formula	space group	system	functional	result
Hf2TiN4	I-42d, No. 122	-	ML-DFT-r2SCAN	hole eff. mass 0.67 m₀
zirconium(IV) oxide	P2_1/c, No. 14	(101) surface plane	ML-DFT-r2SCAN	surface energy per unit area 1.27 J m-2